La0.5Bi0.5Al0.75Sc0.25O3/KNbO3 on LaGaO3(001) was studied in an ML model of a dielectric-dependent hybrid + spin-orbit coupling (remark: this method failed a lab check), where its conduction band offset (KNbO3 relative to La0.5Bi0.5Al0.75Sc0.25O3) equals -1.71 eV.
Within ML-r2SCAN+U+rVV10, Rb3CaI5 [Pnma] is found to have a ΔH_f of -1.75 eV atom⁻¹.
Within ML-DFT-r2SCAN, Ti2Pb2N [R-3m] is found to have a resistivity ρ at 300 K of 27.0 μΩ-cm.
Within an ML model of a dielectric-dependent hybrid + spin-orbit coupling, the SrTi0.25Hf0.75O3–Sr0.5Ba0.5GeO3 heterointerface on NdGaO3(001) (remark: this method failed a lab check) is found to have a conduction band offset (Ba0.5Sr0.5GeO3 relative to SrHf0.75Ti0.25O3) of -2.82 eV.
the interface between TiAl (101) and LaOBr (001) was studied in ML-r2SCAN+rVV10 (remark: this method failed a lab check), where its separation work equals 0.35 J m-2.
tetragonal Si12H16AgBF4N4O2 [P-4] was studied in ML-r2SCAN+rVV10, where its m_h equals 3.04 m₀.
Within an ML model of the study of a defect (r2SCAN+rVV10, against HSE06's band edges), a sulfur dopant on an arsenic site in chalcopyrite magnesium germanium arsenide (remark: further charges may be stable) is found to have a mid-gap defect formation energy in the most favourable chemical-potential limit of 1.81 eV.
Within ML-r2SCAN+rVV10, the K2Sn(OH)6 homobilayer (remark: this method failed a lab check) is found to have a work of adhesion (W_ad) of 0.424 J m-2.
MnCo3 on amorphous HfO2 was studied in ML-DFT-r2SCAN (remark: a learned potential made the glass; this method failed a lab check), where its metal gate effective work function equals 4.24 eV.
Within ML-r2SCAN+rVV10, TbSc8Sb2Te9 [P3m1] is found to have a G of 34.4 GPa.
Within ML-DFT-r2SCAN, monoclinic La2AgS4 [P21/c] is found to have an electronic part of the relative permittivity at the r²SCAN level of 7.19.
Within ML-r2SCAN with HSE06 band edges, the Ge (100)/Au2Bi interface (remark: this method failed a lab check) is found to have a φ_Bn of 0.63 eV.
triclinic K2Mg(H2P2O7)2·2H2O [P-1] was studied in ML-DFT-r2SCAN, where its static k value equals 5.45.
monoclinic Co6Zn5Al [P2/m] was studied in ML-DFT-r2SCAN, where its estimated energy band gap equals 0.00 eV.
a-Sc-Lu-Si-O (cation ratio Sc:Lu:Si = 46:36:18) was studied in ML-r2SCAN with HSE06's shift (remark: a learned potential made the glass; this method failed a lab check), where its estimated Tauc bandgap E_g equals 5.59 eV.
hexagonal Rb6HgSe4 [P63mc] was studied in ML-DFT-r2SCAN, where its electronic part of the relative permittivity at the r²SCAN level equals 3.90.